# Machine-learning estimates for materials that may not exist (not first-principles results)

1L-WSi2N4 supported on Sb(0001) | ML-r²SCAN+rVV10 | unrelaxed work of separation W_sep: 0.25 J/m2
Si12H12EuNaO12 (C2221) | ML-r²SCAN+rVV10 | enthalpy of formation: -1.53 eV atom⁻¹
Ge0.96875Sn0.03125/Si0.8125Ge0.1875 on GaAs(001) | ML-HSE06 with spin–orbit coupling (remark: this method failed a lab check) | valence-band edge of Ge0.96875Sn0.03125 above that of Si0.8125Ge0.1875: 0.59 eV
InGdO2 (R-3m) | ML-TASK | predicted E_g: 0.45 eV
1L-MoSe2 supported on RuO2(110) | ML-r²SCAN+rVV10 | unrelaxed work of separation W_sep: 0.42 J/m2
InRb5P4H4O16 (P21) | ML-DFT (r2SCAN) | predicted E_g: 4.99 eV
Cmcm BaPd(010) on P63mc InN(11-20) | ML-r²SCAN+rVV10 (remark: this method failed a lab check) | work of separation: 1.45 J/m2
P21/c Ba2TiO4(010)/Fd-3m Ge(110) stack | ML-r²SCAN+rVV10 with HSE06 band edges | valence-band edge of Ba2TiO4 above that of Ge: -3.24 eV
Fd-3m Mg2GeO4(111) on P-3c1 Mg4Nb2O9(0001) | ML-r²SCAN+rVV10 (remark: this method failed a lab check) | work of separation: 3.06 J/m2
melt-quenched amorphous 35.6HfO2·32.2SrO·14.9Ta2O5·17.2SiO2 | ML-r²SCAN+rVV10 (remark: a learned potential made the glass) | formation energy per atom (E_form): -3.36 eV atom⁻¹
Zn2CdTe2Se (Cmc21) | ML-r²SCAN+rVV10 | predicted E_g: 1.57 eV
melt-quenched amorphous Ge46As28Te26 | ML-DFT (r2SCAN) (remark: a learned potential made the glass) | static relative permittivity: 25.7
La2Cu2O5 (P-31m), (10-11) facet | ML-DFT (r2SCAN) | surface energy: 0.80 J/m2
TcW4N3 (P3m1) | ML-DFT (r2SCAN) | shear modulus of elasticity: 204 GPa
KTaO3/AgTa0.5Nb0.5O3 heterojunction on CaTiO3(001) | an ML model of a dielectric-dependent hybrid with spin–orbit coupling (remark: this method failed a lab check) | valence-band edge of KTaO3 above that of AgTa0.5Nb0.5O3: -1.21 eV
CaO(001) (rock salt type)–Au(001) interface | ML-r²SCAN+rVV10 (remark: this method failed a lab check) | work of separation: 0.87 J/m2